{"compound": "melt-quenched amorphous Si–W–La–O (18.4 at.% Si, 8.4 at.% W, 4.4 at.% La and 68.8 at.% O)", "method": "ML-DFT-r2SCAN", "remark": "a learned potential made the glass", "dielectric constant κ (static)": 7.1}
{"compound": "amorphous Ta60Hf37S3 oxide", "method": "ML-DFT-r2SCAN", "remark": "a learned potential made the glass", "dielectric constant κ (static)": 18}